Surrogate-model predictions (not first-principles results)

With ML-r2SCAN+rVV10, we obtain for the potassium palladium iodide K2PdI6 (Fm-3m, No. 225) (remark: without LO-TO splitting) a highest optical phonon frequency at Γ of 201 cm^-1.
Calculations on a hafnium-on-tin antisite defect (Hf_Sn) in hafnium tin sulfide Hf3SnS8 (R-3m, No. 166) (at the defect's most favorable μ limit) with ML-r2SCAN+rVV10 with HSE06 band edges (remark: further charges may be stable) yield a midgap formation energy of -0.1 eV.
With ML-r2SCAN+D4, we obtain for a (001) slab of KLi2SbS4 (I-42m, No. 121) a surface energy per unit area of 0.4 J m⁻².
Calculations on InAs/In0.5Al0.5As0.3125Sb0.6875 on Al0.3125Ga0.6875Sb(001) with ML-HSE06 + SOC (remark: this method failed a lab check) yield a VBO (InAs relative to In0.5Al0.5As0.3125Sb0.6875) of -0.3 eV.
Calculations on amorphous Al2O3–ZrO2 (92.3 mol% Al2O3, 7.7 mol% ZrO2) with ML-r2SCAN+rVV10 (remark: a learned potential made the glass) yield a ΔE_form of -3.2 eV per atom.
With ML-DFT-HSE06, we obtain for V9W5Se24 (Pm) a predicted band-gap energy of 0.3 eV.
Calculations on amorphous Ga42Zn35As23 oxide with ML-DFT-r2SCAN (remark: a learned potential made the glass) yield an ε(0) of 11.
Calculations on the zirconium titanium oxide ZrTi3O8 (I-4m2, No. 119) with ML-DFT-r2SCAN yield a mh* of 2.6 m0.